CsAsF6 (P-62m) / ML-r²SCAN / electronic part of the relative permittivity at the r²SCAN level 1.91
Zn3Ge (P-4m2) / ML-r²SCAN / estimated energy gap 0.00 eV
PbY2ZrO7 (10-1) surface (C2/m) / ML-r²SCAN / ionization potential 6.35 eV
Fr4TlAsCl12 (I41/amd) / ML-HSE / estimated energy gap 1.59 eV
CaHf4O9 (C2) / ML-r²SCAN / high-frequency dielectric constant ε∞ 4.31
a-SiO2/a-HfO2 interface with Li–Sm oxide interlayer (cation ratio 75:25) / ML-r²SCAN (remark: a learned potential made the glass; this method failed a lab check; the HfO2 is largely crystalline) / threshold voltage shift -0.779 V
KSr2PuO6 (P21/c) / ML-r2SCAN+U / bulk modulus B 71 GPa
GaCoTeO6 (P-31c) / ML-r²SCAN / CBM effective mass 1.21 m_e
VCuSn (P4/nmm) / ML-r2SCAN, quasi-harmonic to first order / r2SCAN-calculated average linear thermal expansivity at T = 300 K 14.9 ppm/°C
cubic KBr (100) grown on hexagonal MoSe2 (0001) / ML-r2SCAN+rVV10 (remark: this method failed a lab check) / separation work 0.23 J m-2
Tm2Mn4V6Si9 (Cmcm) / ML-r²SCAN / bulk modulus B 139 GPa
Li2ThAs2 (P-3m1) / ML-r²SCAN / CBM effective mass 0.64 m_e
Zr5Ti35Ga7SiGe4Rh28 (Pmm2) / ML-r²SCAN / electron-phonon resistivity at 300 K 81 micro-ohm cm
junction between Ga0.4375In0.5625As and In0.8125Ga0.1875As0.1875P0.8125 on a (110) InP substrate / ML-HSE06+SOC (remark: this method failed a lab check) / CBO (In0.8125Ga0.1875As0.1875P0.8125 relative to In0.5625Ga0.4375As) 0.23 eV
crystalline MoVN2 on amorphous HfSiO4 with 7 O/nm² between them / ML-r²SCAN (remark: a learned potential made the glass; this method failed a lab check) / effective work function 5.91 eV
MgZrAlB6 (P4mm), B migration by the vacancy mechanism, path: the easiest / ML-r2SCAN on a learned potential's paths / migration barrier Em 1.40 eV